# Properties predicted by machine learning

We ran ML-r2SCAN+rVV10 with HSE06 band edges on cubic InP (110) covered by cubic SrS (100) and found that its valence-band edge of SrS above that of InP is -0.94 eV.

When Pnma Na2S5(011) on P63/mmc Al5C3N(0001) is calculated with ML-r2SCAN+rVV10 with HSE06 band edges, the valence-band edge of Na2S5 above that of Al5C3N is -0.83 eV.